Estimates from a network trained on simulations for possibly hypothetical materials (not first-principles results)

Formula	Theory	Dipole potential step across the interface [eV]
orthorhombic magnesium silicon nitride (010) deposited on tetragonal InGaAs2(001) [zincblende (100)]	ML-r²SCAN+rVV10	-0.27
antiperovskite Ti3InN(100) deposited on orthorhombic K2PtS2(001)	ML-r²SCAN+rVV10	2.67
cubic rubidium auride oxide (110) deposited on post-perovskite CaPtO3(011)	ML-r²SCAN+rVV10	-3.97
cubic hafnium oxide (111) deposited on magnesium zirconate (01-12) [R-3]	ML-r²SCAN+rVV10	0.99
Pnma PbBr2(001) on Fm-3m BaO(100)	ML-r²SCAN+rVV10	1.96
I4/mmm SnF4(001) on P63mc BeO(10-10), fit 3	ML-r²SCAN+rVV10	0.82
β-Mo2N(101) deposited on cubic hafnium oxide (110)	ML-r²SCAN+rVV10	1.12
rhombohedral KHoS2(0001) deposited on trigonal MgAl2C2(10-11), fit 3	ML-r²SCAN+rVV10	-0.77
tetragonal manganese(II) fluoride (110) deposited on ε-ZnO2H2(101), fit 2	ML-r²SCAN+rVV10	0.77
monoclinic magnesium metavanadate (001) deposited on hexagonal molybdenum ditelluride (0001)	ML-r²SCAN+rVV10	0.25
orthorhombic barium carbonate (001) deposited on cubic germanium(110), fit 2	ML-r²SCAN+rVV10	-1.84
tetragonal silver aluminum selenide (110) deposited on rhombohedral molybdenum disulfide (0001)	ML-r²SCAN+rVV10	0.09
perovskite lanthanum lutetium oxide (100) deposited on cubic beryllium selenide (110)	ML-r²SCAN+rVV10	-2.03
hexagonal niobium diselenide (0001) deposited on orthorhombic calcium orthostannate (010)	ML-r²SCAN+rVV10	0.82
Fm-3m LiBr(110) on I-42d CuAlS2(110)	ML-r²SCAN+rVV10	-1.34
hexagonal zinc sulfide (0001)A [4H polytype] deposited on hexagonal YCuO2(10-10)	ML-r²SCAN+rVV10	0.88
cubic Co2MnSi(111) deposited on cubic barium stannate (110), fit 4	ML-r²SCAN+rVV10	-0.55
hexagonal dysprosium(0001) deposited on cubic copper(I) chloride (111)A	ML-r²SCAN+rVV10	-1.00
Cmcm ZrSi2(021) on R-3m Bi2Te3(0001)	ML-r²SCAN+rVV10	0.34
Fm-3m Na2Te(111) on Fd-3m C(111), fit 3	ML-r²SCAN+rVV10	-2.76
Ruddlesden-Popper Ca3Ti2O7(110) deposited on wurtzite-derived Zn2PN3(100)	ML-r²SCAN+rVV10	-0.68
hexagonal molybdenum monocarbide (10-10) deposited on trigonal silica(10-11), fit 2	ML-r²SCAN+rVV10	-1.40
R-3m CdCN2(01-12) on R-3c AlF3(01-12)	ML-r²SCAN+rVV10	-2.54
fcc rhodium(110) deposited on cubic rubidium hexachloroplatinate (111)	ML-r²SCAN+rVV10	-0.28